Surrogate-model predictions

surrogate HSE06 predicts that hafnium replacing a lanthanum atom paired with a Re_La substitution in hexagonal La2O3 has a E_B (neutral) of 0.92 eV.
ML-estimated HSE06 gives Be on B's site next to F on N's site in h-BN a binding energy (positive if they attract) (Be_B(-1) + F_N(0) → Be_B–F_N(-1)) of 1.46 eV.
ML-HSE06 predicts that a nearest-neighbor pair of a P_Si substitution and substitutional nitrogen on the silicon sublattice in 4H-SiC has a binding energy for E_F pinned at the valence band's top of -0.35 eV.
surrogate HSE06 predicts that a boron atom occupying a silicon site next to palladium in place of one silicon atom in diamond cubic Si (remark: shallow levels aren't counted) has a transition level above valence band (0/-1) of 0.7 eV.
estimated r2SCAN gives diffusing Nb interstitials in charge state +5 in GeO2 (rutile) an activation energy for migration of 1.47 eV.
estimated HSE06 predicts that the 1NN complex of the Re-on-Zr substitution with S occupying one O site in HfZrO4 (Pc) (an ordered alloy) has a binding energy of the complex formed via Re_Zr(+3) + S_O(+5) → Re_Zr–S_O(+8) of -1.37 eV.
surrogate HSE06 predicts that the O_As substitutional defect and a single Al atom replacing Ga on neighbouring sites in ZB GaAs (remark: shallow levels aren't counted) has a transition level above valence band (+1/-1) of 0.89 eV.
surrogate HSE06 predicts that a Lu atom occupying a Zr site next to a Fe atom at an interstitial site in monoclinic ZrO2 (remark: shallow levels aren't counted) has a transition level below conduction band (+2/+1) of 3.33 eV.